Surrogate-model predictions

ML-r2SCAN+rVV10 run on R-3m Ba3P2O8(0001) on P63/mmc K3P(10-10) finished: work of separation = 0.79 J/m²
ML-r2SCAN+rVV10 run on film of Sn (110) (I41/amd) on Be (10-11) (P63/mmc) finished: work of separation = 1.64 J/m²
ML-r2SCAN+rVV10 run on film of MgB2 (10-11) (P6/mmm) on Mo3B2 (201) (P4/mbm) finished: work of separation = 4.22 J/m²
ML-r2SCAN+rVV10 run on film of Y3Ge5 (001) (Fdd2) on TiAl3 (001) (I4/mmm) finished: work of separation = 2.56 J/m²
ML-r2SCAN+rVV10 run on film of Pt3Ge (112) (I4/mcm) on V2GaC (0001) (P63/mmc) finished: work of separation = 4.99 J/m²
ML-r2SCAN+rVV10 run on film of Pd5B2 (100) (C2/c) on Os (0001) (P63/mmc) finished: work of separation = 4.19 J/m²
ML-r2SCAN+rVV10 run on film of GeO2 (01-11) (P3121) on BaSe (100) (Fm-3m) finished: work of separation = 1.09 J/m²
ML-r2SCAN+rVV10 run on Pb (001) bonded to Ti5Si3 (10−10) (Mn5Si3 type) (remark: this method has passed no lab check, and failed one on pairs that react) finished: work of separation = 1.5 J/m²
ML-r2SCAN+rVV10 run on film of Co (100) (Fm-3m) on NaMgF3 (101) (Pnma) (remark: this method failed a lab check: work of separation) finished: work of separation = 0.5 J/m²
ML-r2SCAN+rVV10 run on film of Na2HgO2 (001) (I4/mmm) on SrZnO2 (001) (Pnma) finished: work of separation = 0.64 J/m²
ML-r2SCAN+rVV10 run on film of Na (100) (Im-3m) on BaMg2P2 (10-11) (P-3m1) (remark: this method failed a lab check: work of separation) finished: work of separation = 0.47 J/m²
ML-r2SCAN+rVV10 run on Fm-3m HfC(100) on I-42d CuGaS2(110) (remark: this method failed a lab check: work of separation) finished: work of separation = 0.91 J/m²
ML-r2SCAN+rVV10 run on film of Ti4O5 (101) (I4/m) on AuZn (100) (Pm-3m) finished: work of separation = 3.07 J/m²
ML-r2SCAN+rVV10 run on film of NbPd3 (001) (I4/mmm) on TiB2 (10-12) (P6/mmm) finished: work of separation = 4.45 J/m²
ML-r2SCAN+rVV10 run on film of HoMg (110) (Pm-3m) on PdCu3 (111) (Pm-3m) finished: work of separation = 3.13 J/m²
ML-r2SCAN+rVV10 run on film of Co2MnAl (111) (Fm-3m) on La2O3 (0001) (P-3m1) (remark: this method failed a lab check: work of separation) finished: work of separation = 2.45 J/m²